Surrogate-model predictions

ML-estimated HSE06 hybrid DFT run on 4H-silicon carbide, interstitial Fe neighboring interstitial O finished: pair binding energy for Fe(i) (q = +1) + O(i) (q = -2) -> (Fe(i)–O(i)) (q = -1) (energy cost of separating the pair) = 1.72 eV